crystal, space group, theory, birefringence δ
SmMo2AuO9, Fdd2, ML-DFT-r2SCAN, 0.18
HfBa2GeO6, "I4/m, no. 87", "ML-r²SCAN, of the electrons alone, at long wavelengths", 0.00
BiOCl, P4/nmm, ML-DFT-HSE06, 0.24
ordered Ga0.25Al0.75Te, "Cm, no. 8", "ML-HSEsol, of the electrons alone, at long wavelengths", 0.32
Mg2K3SbO6, "C2/m, no. 12", ML-r²SCAN+U and HSE06, 0.06
CoYGeO5, "P6_3/m, no. 176", ML-DFT-HSE06, 0.12
K2CaTiO4, Pmn21, "ML-r²SCANh, of the electrons alone, at long wavelengths", 0.03
InCa3TlTe4, "P3m1, no. 156", ML-DFT-HSE06, 0.10
Sc2O2(SO3), P21/c, ML-DFT-HSE06, 0.08
NaCrP2O7 (sodium chromium pyrophosphate), "Ibam, no. 72", ML-DFT-HSE06, 0.04
YSbO4, "I4_1/a, no. 88", "ML-r²SCAN, of the electrons alone, at long wavelengths", 0.04
AgAlO2 (silver aluminate), "P2/c, no. 13", ML-DFT-HSE06, 0.10
Mg2Ge2Se3P, "C2, no. 5", ML-DFT-r2SCAN, 0.22
Ga2PtCoO6, "Pnnm, no. 58", ML-r²SCAN+U and HSE06, 0.19
CuC10N4H4Se4Cl2, "P-1, no. 2", ML-DFT-HSE06, 0.52
ordered In0.25Al0.75P, "P-43m, no. 215", "ML-r²SCANh, of the electrons alone, at long wavelengths", 0.00
In2MgSiSb4, "I-42m, no. 121", ML-DFT-HSE06, 0.03
AgLaBaS3, "Pnma, no. 62", ML-DFT-HSE06, 0.06
RaO2, Pa-3, "ML-r²SCAN, of the electrons alone, at long wavelengths", 0.02
Dy3AsAuI10, "P-31m, no. 162", ML-r²SCAN and r²SCAN+rVV10, 0.24
Cd3Cu2O4F2, I4/mmm, ML-DFT-HSE06, 0.15
La2O3 (lanthana), "R-3c, no. 167", ML-DFT-HSE06, 0.06
Sr4ZnHg3S8, Immm, ML-DFT-HSE06, 0.16
MgBaB2O5, "C2/c, no. 15", "ML-r²SCANh, of the electrons alone, at long wavelengths", 0.08